Estimated by a model fitted to DFT

| Crystal | Space group | System | Functional | Remark | Result |
|---|---|---|---|---|---|
| monoclinic ZrO2 | P21/c, No. 14 | B–Zn complex (B_Zr–Zn_Zr) | ML-estimated HSE06 | shallow levels aren't counted | (0/-) thermodynamic transition level above the valence band edge 1.21 eV |
| GaSb-I | - | Hf–Cr complex (Hf_Ga–Cr_i) | ML-HSE06 | shallow levels aren't counted | (2+/+) thermodynamic transition level above the valence band edge 0.16 eV |
| beta-Ga2O3 | - | N–F complex (N_O–F_i) | ML-estimated HSE06 | shallow levels aren't counted | (4+/2+) thermodynamic transition level above the valence band edge 0.93 eV |
| polar orthorhombic HfO2 | Pca21, No. 29 | F–Cr complex (F_O–Cr_i) | ML-predicted HSE06 | shallow levels aren't counted | (-/2-) thermodynamic transition level above the valence band edge 5.47 eV |
| zircon-type HfSiO4 | - | Ta–Zn complex (Ta_Si–Zn_Hf) | ML-HSE06 | shallow levels aren't counted | (+/0) thermodynamic transition level above the valence band edge 0.68 eV |
| InGaZnO4 | P2/m | Y on Ga's site next to a vacancy of In, an ordered alloy | ML-HSE06 | shallow levels aren't counted | (2-/3-) thermodynamic transition level above the valence band edge 1.54 eV |
| sinoite (Si2N2O) | - | Al–K complex (Al_Si–K_i) | estimated HSE06 | shallow levels aren't counted | (+/0) thermodynamic transition level above the valence band edge 0.24 eV |
| HfZrO4 | Pc | Sr on Hf's site next to Ti on Hf's site, an ordered alloy | ML-HSE06 | shallow levels aren't counted | (+/0) thermodynamic transition level above the valence band edge 0.64 eV |
| alpha-CaF2 | - | O–Cr complex (O_F–Cr_i) | surrogate HSE06 | shallow levels aren't counted | (-/2-) thermodynamic transition level above the valence band edge 9.23 eV |
| cubic GaAs | - | As–Mn complex (As_Ga–Mn_i) | ML-predicted HSE06 | shallow levels aren't counted | (2+/+) thermodynamic transition level above the valence band edge 0.3 eV |
| wurtzite GaN | - | As–H complex (As_Ga–H_i) | estimated HSE06 | shallow levels aren't counted | (3+/+) thermodynamic transition level above the valence band edge 1.34 eV |
| alpha-Al2O3 | - | Be–Li complex (Be_Al–Li_Al) | estimated HSE06 | shallow levels aren't counted | (2+/+) thermodynamic transition level above the valence band edge 0.36 eV |
| zincblende ZnSe | - | Sn–Ti complex (Sn_Zn–Ti_Zn) | estimated HSE06 | shallow levels aren't counted | (4+/3+) thermodynamic transition level above the valence band edge 0.21 eV |
| cuprite (Cu2O) | - | Na–C complex (Na_Cu–C_i) | ML-HSE06 | shallow levels aren't counted | (2+/+) thermodynamic transition level above the valence band edge 0.37 eV |
| rhombohedral LaAlO3 | R-3c, No. 167 | Hf–Na complex (Hf_La–Na_La) | ML-HSE06 | shallow levels aren't counted | (2+/+) thermodynamic transition level above the valence band edge 0.01 eV |
| zinc-blende InP | F-43m | Ta on In's site next to a vacancy of In | ML-estimated HSE06 | shallow levels aren't counted | (0/-) thermodynamic transition level above the valence band edge 0.49 eV |
| rutile GeO2 | P42/mnm | Ca on Ge's site next to Sr on Ge's site | ML-predicted HSE06 | shallow levels aren't counted | (3-/4-) thermodynamic transition level above the valence band edge 2.63 eV |
| rutile TiO2 | P42/mnm, No. 136 | Br–Ni complex (Br_O–Ni_i) | surrogate HSE06 | shallow levels aren't counted | (2+/+) thermodynamic transition level above the valence band edge 2.69 eV |
| diamond cubic Si | Fd-3m | Sb on Si's site next to interstitial Li | ML-HSE06 | shallow levels aren't counted | (2+/0) thermodynamic transition level above the valence band edge 0.99 eV |
| α-quartz SiO2 | - | C–N complex (C_i–N_i) | estimated HSE06 | shallow levels aren't counted | (+/0) thermodynamic transition level above the valence band edge 4.09 eV |
| diamond (C) | - | Mg–Na complex (Mg_C–Na_i) | ML-predicted HSE06 | shallow levels aren't counted | (0/-) thermodynamic transition level above the valence band edge 2.24 eV |
| tetragonal SrTiO3 | I4/mcm | C on Sr's site next to Zr on Ti's site | estimated HSE06 | shallow levels aren't counted | (0/2-) thermodynamic transition level above the valence band edge 3.15 eV |
| 4H-SiC | - | B–S complex (B_Si–S_Si) | estimated HSE06 | shallow levels aren't counted | (+/0) thermodynamic transition level above the valence band edge 2.34 eV |
| 2H-WSe2 | P63/mmc, No. 194 | Al–Cu complex (Al_W–Cu_i) | estimated HSE06 | shallow levels aren't counted | (-/2-) thermodynamic transition level above the valence band edge 0.61 eV |